All results below come from a machine-learned surrogate that estimates what the named method would give; none is a calculation or measurement. Some random noise has been added.

Applied to Li(110) bonded to ZrN(001) (rock salt structure) with 1.08 ML of H in between (remark: this method has passed no lab check, and failed one on pairs that react), ML-r2SCAN+rVV10 gives the relaxed work of separation (cost per unit area of detaching the film, with the impurity on the more favourable face) as about 2.16 J/m2.
With the ML-r2SCAN functional, the dopant segregation energy (positive if the dopant prefers the semiconductor interior to every interface site) for an interface between amorphous Ta0.7Ga0.3O2.2 and Si(001) containing the Sb_Si substitutional defect (remark: an idealized interface; a learned potential made the glass) works out to 0.15 eV.
Applied to Sb occupying one Ge site at an interface site in the C49-TiSi2 (C49)/Ge(001) stack (remark: an idealized interface), ML-r2SCAN gives the solute segregation energy (energy with the dopant at its preferred interface site less that with it in the semiconductor) as about -1.2 eV.
For B-ended TiB2(0001) (aluminium diboride structure) coated with Cu(001), with N at 0.58 monolayer coverage at the boundary (remark: this method has passed no lab check, and failed one on pairs that react), we find the ML-r2SCAN+rVV10 relaxed interfacial work of separation to be 2.9 J/m2.
Checked the ML-HSE06 binding energy for rock-salt MgO containing substitutional Ti on the Mg site and the Au_i defect as nearest neighbours (remark: all defects neutral) and got 4.0 eV.
We report the ML-r2SCAN energy of segregation (dopant at the optimal interface site minus dopant in the semiconductor) for an interface between Nb and SiGe(001) containing As occupying one Si site (remark: an idealized interface) as about -1.0 eV.
Question: For a defect pair in Ge (Fd-3m) with P occupying one Ge site next to the Se_Ge substitutional defect (remark: all defects neutral), what is the defect-pair binding energy in ML-HSE06? Answer: 1.2 eV.
System: the BaGe/Si(111) interface with N at an interstitial site (remark: an idealized interface); functional: ML-r2SCAN; bulk-to-interface segregation energy: about -1.8 eV.
